# Output of a DFT surrogate for real and hypothetical materials

[ML-r²SCAN] Li₂SnHgTe₂As₂S₅ (P1): bulk modulus = 20.1 GPa